# A fitted model's guesses for materials that may not exist (not first-principles results)

At the ML-r²SCAN+rVV10 with HSE06 band edges level, the Fe (110)/wolframite-structured InTaO4 (010) interface shows a ΦBn of 1.44 eV.
According to ML-r²SCAN+rVV10 with HSE06 band edges, the Rh (111)/Zr-terminated orthorhombic perovskite-structured CaZrO3 (010) interface has a ΦBn of 2.71 eV.
According to ML-r²SCAN+rVV10 with HSE06 band edges, the CuAu (101)/scheelite-structured CaMoO4 (112) interface has a ΦBn of 0.97 eV.
At the ML-r²SCAN+rVV10 with HSE06 band edges level, the AgMg (110)/scheelite-structured CaMoO4 (001) interface shows a ΦBn of 0.42 eV.
At the ML-r²SCAN+rVV10 with HSE06 band edges level, TiN(001) on BaO-ended BaZrO3(001) (cubic perovskite structure) shows a ΦBn of 0.61 eV.
According to ML-r²SCAN+rVV10 with HSE06 band edges, Au(001) on TiO2-ended BaTiO3(001) (cubic perovskite structure) has a ΦBn of 0.38 eV.
According to ML-r²SCAN+rVV10 with HSE06 band edges, the Pt3Sn (111)/fluorite-structured SrF2 (111) interface has a ΦBn of 4.11 eV.
According to ML-r²SCAN+rVV10 with HSE06 band edges, the Ag (111)/GeO2 (100) (rutile type) interface has a ΦBn of -0.31 eV.
According to ML-r²SCAN+rVV10 with HSE06 band edges, the Ag (001)/β-YF3-structured YF3 (001) interface has a ΦBn of 4.27 eV.
At the ML-r²SCAN+rVV10 with HSE06 band edges level, the CuZn (110)/rutile-structured SnO2 (100) interface shows a ΦBn of -0.40 eV.
At the ML-r²SCAN+rVV10 with HSE06 band edges level, the RuAl (110)/antifluorite-structured Na2O (111) interface shows a ΦBn of 2.46 eV.
According to ML-r²SCAN+rVV10 with HSE06 band edges, the Pt3Sn (111)/ZrO2 (100) (polar orthorhombic hafnia type) interface has a ΦBn of 1.85 eV.
According to ML-r²SCAN+rVV10 with HSE06 band edges, the Sb (0001)/antifluorite-structured Li2O (111) interface has a ΦBn of 5.43 eV.
At the ML-r²SCAN+rVV10 with HSE06 band edges level, the Al (111)/fluorite-structured BaF2 (111) interface shows a ΦBn of 2.30 eV.
At the ML-r²SCAN+rVV10 with HSE06 band edges level, Ce(001) on Li2SiO3(100) (lithium metasilicate structure) shows a ΦBn of 1.61 eV.
At the ML-r²SCAN+rVV10 with HSE06 band edges level, the Nb (110)/lithium metasilicate-structured Li2SiO3 (100) interface shows a ΦBn of 2.08 eV.
At the ML-r²SCAN+rVV10 with HSE06 band edges level, Au(111) on LaScO3(010) (orthorhombic perovskite structure) shows a ΦBn of 3.99 eV.
At the ML-r²SCAN+rVV10 with HSE06 band edges level, the Ag (001)/B-type pentoxide-structured Nb2O5 (110) interface shows a ΦBn of 1.12 eV.
According to ML-r²SCAN+rVV10 with HSE06 band edges, the Cr (110)/wurtzite-structured BeO (10−10) interface has a ΦBn of 4.99 eV.
At the ML-r²SCAN+rVV10 with HSE06 band edges level, the Ag (001)/SiO2 (101) (α-cristobalite type) interface shows a ΦBn of 3.43 eV.
At the ML-r²SCAN+rVV10 with HSE06 band edges level, the Ir (111)/Si3N4 (0001) (β-silicon nitride type) interface shows a ΦBn of 4.25 eV.
At the ML-r²SCAN+rVV10 with HSE06 band edges level, Ni(111) on Nb2O5(111) (B-type pentoxide structure) shows a ΦBn of 0.59 eV.
According to ML-r²SCAN+rVV10 with HSE06 band edges, the Sc (0001)/SiC (110) (zinc blende type) interface has a ΦBn of 0.61 eV.
According to ML-r²SCAN+rVV10 with HSE06 band edges, Pb(111) on In2O3(110) (bixbyite structure) has a ΦBn of -0.17 eV.
At the ML-r²SCAN+rVV10 with HSE06 band edges level, the La (001)/SiO2 (0001) (quartz type) interface shows a ΦBn of 1.00 eV.
At the ML-r²SCAN+rVV10 with HSE06 band edges level, the CuPd (110)/molybdite-structured MoO3 (100) interface shows a ΦBn of 0.38 eV.
At the ML-r²SCAN+rVV10 with HSE06 band edges level, the Pt (111)/ilmenite-structured MgTiO3 (10−14) interface shows a ΦBn of 1.90 eV.
At the ML-r²SCAN+rVV10 with HSE06 band edges level, the Ca (001)/Zr-terminated orthorhombic perovskite-structured SrZrO3 (010) interface shows a ΦBn of 0.33 eV.
According to ML-r²SCAN+rVV10 with HSE06 band edges, Rh(111) on TeO2(100) (paratellurite structure) has a ΦBn of 2.10 eV.
At the ML-r²SCAN+rVV10 with HSE06 band edges level, the Co (0001)/rutile-structured ZnF2 (110) interface shows a ΦBn of 1.70 eV.
According to ML-r²SCAN+rVV10 with HSE06 band edges, the Pt3Sn (111)/Si3N4 (10−10) (β-silicon nitride type) interface has a ΦBn of 4.08 eV.
According to ML-r²SCAN+rVV10 with HSE06 band edges, Rh(111) on LaInO3(100) (orthorhombic perovskite structure) has a ΦBn of 1.84 eV.